Approximate values from a learned model (not simulated directly):

* junction between Ga0.375In0.625As and GaP on a (001) GaP substrate: ML-HSE06 with spin–orbit coupling (remark: this method failed a lab check) VBM of In0.625Ga0.375As relative to GaP 0.93 eV
* junction between Ge0.875Si0.125 and Ge on a (001) AlAs0.875Sb0.125 substrate: ML-HSE06 with spin–orbit coupling (remark: this method failed a lab check) VBM of Si0.125Ge0.875 relative to Ge -0.07 eV
* In0.9375Ga0.0625As/Al0.375Ga0.625As0.875Sb0.125 on InAs(110): ML-HSE06 with spin–orbit coupling (remark: this method failed a lab check) VBM of In0.9375Ga0.0625As relative to Al0.375Ga0.625As0.875Sb0.125 -0.19 eV
* junction between InAs and Al0.0625Ga0.9375As0.625Sb0.375 on a (110) GaSb substrate: ML-HSE06 with spin–orbit coupling (remark: this method failed a lab check) VBM of InAs relative to Al0.0625Ga0.9375As0.625Sb0.375 -0.41 eV
* junction between InP0.6875As0.3125 and InSb0.0625As0.9375 on a (001) Al0.1875Ga0.8125Sb substrate: ML-HSE06 with spin–orbit coupling (remark: this method failed a lab check) VBM of InAs0.3125P0.6875 relative to InAs0.9375Sb0.0625 -0.20 eV
* GaAs0.0625P0.75Sb0.1875/In0.375Ga0.625P on GaAs(001): ML-HSE06 with spin–orbit coupling (remark: this method failed a lab check) VBM of GaAs0.0625P0.75Sb0.1875 relative to In0.375Ga0.625P 0.43 eV
* junction between Zn0.75Cd0.25Se0.4375Te0.5625 and GaSb0.9375As0.0625 on a (001) InP substrate: ML-HSE06 with spin–orbit coupling (remark: this method failed a lab check) VBM of Zn0.75Cd0.25Se0.4375Te0.5625 relative to GaAs0.0625Sb0.9375 -1.06 eV
* GaAs0.875P0.125/Al0.5Ga0.5P0.625Sb0.375 on Al0.25Ga0.75P(001): ML-HSE06 with spin–orbit coupling (remark: this method failed a lab check) VBM of GaAs0.875P0.125 relative to Al0.5Ga0.5P0.625Sb0.375 -0.24 eV
* junction between Ga0.3125In0.6875As and Hg0.4375Zn0.25Mg0.3125S0.5Se0.5 on a (001) InP substrate: ML-HSE06 with spin–orbit coupling (remark: this method failed a lab check) VBM of In0.6875Ga0.3125As relative to Hg0.4375Zn0.25Mg0.3125S0.5Se0.5 0.96 eV
* junction between Al0.4375In0.5625As and In0.25Al0.75As0.875Sb0.125 on a (001) InP substrate: ML-HSE06 with spin–orbit coupling (remark: this method failed a lab check) VBM of In0.5625Al0.4375As relative to In0.25Al0.75As0.875Sb0.125 -0.04 eV
* junction between Ga0.875In0.125Sb and Ga0.375Al0.625Sb on a (110) GaSb substrate: ML-HSE06 with spin–orbit coupling (remark: this method failed a lab check) VBM of In0.125Ga0.875Sb relative to Al0.625Ga0.375Sb 0.32 eV
* junction between ZnSe0.3125S0.6875 and Hg0.3125Zn0.6875S0.6875Se0.3125 on a (110) GaAs substrate: ML-HSE06 with spin–orbit coupling (remark: this method failed a lab check) VBM of ZnS0.6875Se0.3125 relative to Hg0.3125Zn0.6875S0.6875Se0.3125 -0.13 eV
* junction between Ga0.125In0.875As and InP0.5As0.5 on a (001) GaAs0.875P0.125 substrate: ML-HSE06 with spin–orbit coupling (remark: this method failed a lab check) VBM of In0.875Ga0.125As relative to InAs0.5P0.5 0.25 eV
* junction between In0.1875Al0.0625Ga0.75Sb and InSb0.0625As0.9375 on a (001) GaSb substrate: ML-HSE06 with spin–orbit coupling (remark: this method failed a lab check) VBM of In0.1875Al0.0625Ga0.75Sb relative to InAs0.9375Sb0.0625 0.55 eV
* junction between In0.1875Al0.375Ga0.4375As and MgS0.5Se0.375Te0.125 on a (001) GaAs substrate: ML-HSE06 with spin–orbit coupling (remark: this method failed a lab check) VBM of In0.1875Al0.375Ga0.4375As relative to MgS0.5Se0.375Te0.125 1.31 eV
* junction between Cd0.8125Hg0.1875Se and Mg0.25Zn0.75Te on a (001) GaSb substrate: ML-HSE06 with spin–orbit coupling (remark: this method failed a lab check) VBM of Hg0.1875Cd0.8125Se relative to Zn0.75Mg0.25Te -0.50 eV
* AlSb/Al0.0625Ga0.9375Sb on InAs(001): ML-HSE06 with spin–orbit coupling (remark: this method failed a lab check) VBM of AlSb relative to Al0.0625Ga0.9375Sb -0.42 eV
* junction between Ga0.3125In0.6875As and Al0.9375In0.0625As on a (001) In0.215Ga0.785As substrate: ML-HSE06 with spin–orbit coupling (remark: this method failed a lab check) VBM of In0.6875Ga0.3125As relative to In0.0625Al0.9375As 0.63 eV
* AlSb/GaAs0.5625Sb0.4375 on GaSb(001): ML-HSE06 with spin–orbit coupling (remark: this method failed a lab check) VBM of AlSb relative to GaAs0.5625Sb0.4375 -0.32 eV
* junction between Ga0.3125In0.6875As and AlSb on a (001) InP substrate: ML-HSE06 with spin–orbit coupling (remark: this method failed a lab check) VBM of In0.6875Ga0.3125As relative to AlSb -0.41 eV
* Al0.3125Ga0.6875As/In0.6875Ga0.3125As0.125P0.875 on GaAs(110): ML-HSE06 with spin–orbit coupling (remark: this method failed a lab check) VBM of Al0.3125Ga0.6875As relative to In0.6875Ga0.3125As0.125P0.875 0.09 eV
* junction between Zn0.125Cd0.875Se0.625Te0.375 and InSb on a (110) MgTe substrate: ML-HSE06 with spin–orbit coupling (remark: this method failed a lab check) VBM of Zn0.125Cd0.875Se0.625Te0.375 relative to InSb -1.04 eV
* junction between In0.1875Al0.75Ga0.0625As and Ga0.8125Al0.1875As on a (001) GaAs substrate: ML-HSE06 with spin–orbit coupling (remark: this method failed a lab check) VBM of In0.1875Al0.75Ga0.0625As relative to Al0.1875Ga0.8125As -0.25 eV
* junction between Mg0.875Hg0.125S and Al0.8125In0.1875P on a (110) Si0.955Ge0.045 substrate: ML-HSE06 with spin–orbit coupling (remark: this method failed a lab check) VBM of Hg0.125Mg0.875S relative to In0.1875Al0.8125P -1.27 eV